Estimates, from a fitted model

O0.61Ni0.46Co0.279Zn0.651 (Pm-3m) -> ML-estimated bulk modulus: 130 GPa

By comparison, the ML-estimated bulk modulus B of La5Ru3Sb2 is 76 GPa.